Crystal; Functional; Remark; ε_s
a-TaSiSbO (atomic ratio Ta:Si:Sb:O = 11:16:31:42); ML-DFT-r2SCAN; a learned potential made the glass; 16.8
a-Bi–Pb–Zn–O (24.2 at.% Bi, 12.3 at.% Pb, 7.5 at.% Zn and 56 at.% O); ML-DFT-r2SCAN; a learned potential made the glass; 21.3
a-Si–Ti–Ge–Y–O (22.9 at.% Si, 5.7 at.% Ti, 3.4 at.% Ge, 1.7 at.% Y and 66.4 at.% O); ML-DFT-r2SCAN; a learned potential made the glass; 5.71
a-Hf–Mg–O (31.3 at.% Hf, 3.1 at.% Mg and 65.6 at.% O); ML-DFT-r2SCAN; a learned potential made the glass; 18.8
a-Sn–Ga–Si–O (22.4 at.% Sn, 6.9 at.% Ga, 5.2 at.% Si and 65.5 at.% O); ML-DFT-r2SCAN; a learned potential made the glass; 12.4
amorphous Zn81Fe19 oxide; ML-DFT-r2SCAN; a learned potential made the glass; 12.9
a-Sn–Al–W–O (22.3 at.% Sn, 11.5 at.% Al, 1 at.% W and 65.1 at.% O); ML-DFT-r2SCAN; a learned potential made the glass; 13.0
amorphous Ge31As17Mo6Se46; ML-DFT-r2SCAN; a learned potential made the glass; 14.0